Surrogate-model predictions

film of trigonal Ni2In3 (0001) on hexagonal Zr3Al3C5 (0001) by ML-r2SCAN+rVV10 -> ideal work of separation (W_sep) 1.94 J m-2
Pm-3m SmRh(110) on I4/mmm Ba2ZrS4(001) by ML-r2SCAN+rVV10 (remark: this method failed a lab check: work of separation) -> ideal work of separation (W_sep) 1.31 J m-2
Fdd2 Y3Ge5(010) on P6/mmm NbB2(0001) by ML-r2SCAN+rVV10 -> ideal work of separation (W_sep) 3.38 J m-2
Fm-3m Co(100) on R-3m NaLuS2(10-14) by ML-r2SCAN+rVV10 (remark: this method failed a lab check: work of separation) -> ideal work of separation (W_sep) 1.34 J m-2
film of hexagonal beryllium (10-10) on hexagonal zirconium diboride (0001) by ML-r2SCAN+rVV10 -> ideal work of separation (W_sep) 4.08 J m-2
P4/nmm Ta2Se(001) on Fddd RuAl2(001) by ML-r2SCAN+rVV10 (remark: this method failed a lab check: work of separation) -> ideal work of separation (W_sep) 0.77 J m-2
film of cubic carbon (110) on half-Heusler lithium zinc nitride (110) by ML-r2SCAN+rVV10 -> ideal work of separation (W_sep) 3.21 J m-2
film of monoclinic tantalum diantimonide (001) on orthorhombic antiperovskite Sr3SiO (100) by ML-r2SCAN+rVV10 (remark: this method failed a lab check: work of separation) -> ideal work of separation (W_sep) 1.59 J m-2
film of hexagonal cobalt (10-10) on trigonal CaZn2As2 (0001) by ML-r2SCAN+rVV10 (remark: this method failed a lab check: work of separation) -> ideal work of separation (W_sep) 1.99 J m-2
Fdd2 Y3Ge5(001) on Pnma SrHfO3(010) by ML-r2SCAN+rVV10 (remark: this method failed a lab check: work of separation) -> ideal work of separation (W_sep) 1.15 J m-2
P2/c YTaO4(001) on P63/mmc K3P(10-10) by ML-r2SCAN+rVV10 -> ideal work of separation (W_sep) 0.68 J m-2
film of orthorhombic copper monotelluride (001) on zinc-blende zinc telluride (110) by ML-r2SCAN+rVV10 (remark: this method failed a lab check: work of separation) -> ideal work of separation (W_sep) 0.18 J m-2
Al(111) on W5Si3(101) (W5Si3 structure) by ML-r2SCAN+rVV10 (remark: this method has passed no lab check, and failed one on pairs that react) -> separation work 3.3 J m-2
film of orthorhombic Pd3S (110) on hexagonal cadmium (0001) by ML-r2SCAN+rVV10 -> ideal work of separation (W_sep) 2.24 J m-2
film of MoSi2-type OsAl2 (101) on rhombohedral boron subarsenide (10-11) by ML-r2SCAN+rVV10 -> ideal work of separation (W_sep) 3.43 J m-2
film of hexagonal gallium nitride (0001)B on 4H silicon carbide (0001)B by ML-r2SCAN+rVV10 -> ideal work of separation (W_sep) 3.98 J m-2
film of cubic titanium carbide (100) on tetragonal Ba2ZnN2 (101) by ML-r2SCAN+rVV10 (remark: this method failed a lab check: work of separation) -> ideal work of separation (W_sep) 0.63 J m-2
film of cubic HfRu (111) on tetragonal dimolybdenum boride (001) by ML-r2SCAN+rVV10 -> ideal work of separation (W_sep) 4.92 J m-2
film of tetragonal tantalum phosphide (103) on cubic tantalum nitride (100) by ML-r2SCAN+rVV10 -> ideal work of separation (W_sep) 2.38 J m-2
potassium (110) on top of zircon-type zirconium silicate (100) by ML-r2SCAN+rVV10 (remark: this method failed a lab check: a work of adhesion's change between two substrates) -> separation work 0.68 J m-2
film of hexagonal Ti2InN (0001) on tetragonal Mn2Au (110) by ML-r2SCAN+rVV10 -> ideal work of separation (W_sep) 3.69 J m-2
C2/m TaAs2(20-1) on Pnma PdGe(111) by ML-r2SCAN+rVV10 -> ideal work of separation (W_sep) 1.96 J m-2
P4/mmm NbIr(101) on C2/m SrBi2O4(100) by ML-r2SCAN+rVV10 (remark: this method failed a lab check: work of separation) -> ideal work of separation (W_sep) 1.45 J m-2
film of fcc palladium (111) on CsCl-type TbZn (100) by ML-r2SCAN+rVV10 -> ideal work of separation (W_sep) 4.38 J m-2